We used a machine-learned model to estimate what the named method would give for every value below; these are not calculations or measurements. Some random noise has been added.

System: substitutional tin at the plane of contact between scandium trialuminide and silicon (110) (remark: an idealized interface); functional: ML-DFT-r2SCAN; segregation energy (negative when the best interface site is more stable than a site inside the semiconductor): about -0.5 eV.
The ML-DFT-r2SCAN prediction for the interface segregation energy (lowest-energy interface site minus semiconductor bulk site) of the tungsten (bcc)/silicon (111) heterointerface hosting an extra tantalum atom between lattice sites (remark: an idealized interface) is about -2.1 eV.
In ML-DFT-r2SCAN, the dopant segregation energy (positive if the dopant prefers the semiconductor interior to every interface site) associated with substitutional bismuth at the silicon (100) face beneath a layer of a-Hf2La2O7 (remark: an idealized interface; a learned potential made the glass) is -0.2 eV.
For a system consisting of the calcium/germanium (100) interface with the Nb_i defect (remark: an idealized interface), the ML-DFT-r2SCAN dopant segregation energy is -1.8 eV.
If you need the interfacial segregation energy for gold at an interstitial site located at the germanium (100)/zirconium monogermanide boundary (remark: an idealized interface), ML-DFT-r2SCAN gives -2.25 eV.
Evaluating the bulk-to-interface transfer energy (dopant energy at the best interface site minus that in the semiconductor) for beryllium on a host lattice site sitting between the gadolinium disilicide film and the silicon (100) surface (remark: an idealized interface) with ML-DFT-r2SCAN gives about -1.8 eV.
Modelling one tantalum atom in an interstitial position at the interface of Lu3Si5 (AlB2 type with ordered vacancies) on germanium (100) (remark: an idealized interface) with ML-DFT-r2SCAN, one finds that the segregation energy (minimum dopant energy over interface sites minus its energy within the semiconductor) is -3.68 eV.
When an extra platinum atom between lattice sites at the interface of gallium on silicon (100) (remark: an idealized interface) is treated with ML-DFT-r2SCAN, the best-site segregation energy is about -1.9 eV.
Result for TiPt3 on silicon (111) with the vanadium interstitial at the interface (remark: an idealized interface), ML-DFT-r2SCAN level, segregation energy (energy change on moving the dopant from inside the semiconductor to its most stable interface site): -2.01 eV.
Going by ML-DFT-r2SCAN, the bulk-to-interface segregation energy for boron at an interstitial site at an interface site in the dititanium nitride (relaxed from COD 1100031)/SiGe (100) stack (remark: an idealized interface) should be about -2.67 eV.
The ML-DFT-r2SCAN result for the interface segregation energy (referenced to the dopant inside the semiconductor, negative if the best interface site attracts it) of the yttrium antimonide (rock salt)/SiGe (110) heterointerface hosting substitutional tin (remark: an idealized interface) is about -0.8 eV.
The ML-DFT-r2SCAN number for the segregation energy per atom (most stable interface position minus a position inside the semiconductor) of one iron atom in an interstitial position at the plane of contact between TaRu and silicon (111) (remark: an idealized interface) is -1.85 eV.
For a system consisting of one lithium atom in an interstitial position at the vanadium nitride/silicon (111) interface (remark: an idealized interface), the ML-DFT-r2SCAN energy of segregation (dopant at the optimal interface site minus dopant in the semiconductor) is -1.07 eV.
The ML-DFT-r2SCAN number for the best-site segregation energy of zirconium digermanide on silicon (100) with the Ni_i defect at the interface (remark: an idealized interface) is -1.2 eV.
With exchange and correlation described by ML-DFT-r2SCAN, the segregation energy (negative when the best interface site is more stable than a site inside the semiconductor) for substitutional sulfur on the Si site placed at the ZrVSi-on-SiGe (100) interface (remark: an idealized interface) is about -3.14 eV.
Next is the molybdenum interstitial at an interface site in the a-Nb2O5/silicon (100) stack (remark: an idealized interface; a learned potential made the glass), where ML-DFT-r2SCAN puts the minimum segregation energy (interface minus semiconductor interior, at the most favourable site) at -0.6 eV.
In the ML-DFT-r2SCAN description of an extra zinc atom between lattice sites at the boundary between silicon (110) and a film of ruthenium (hcp) (remark: an idealized interface), the bulk-to-interface transfer energy (dopant energy at the best interface site minus that in the semiconductor) is -1.5 eV.
What does ML-DFT-r2SCAN give for the segregation energy (dopant energy at the best interface site minus that inside the semiconductor) of substitutional bismuth at the interface of silicon (111) with an overlayer of HfNi2Si2 (remark: an idealized interface)? -1.5 eV.
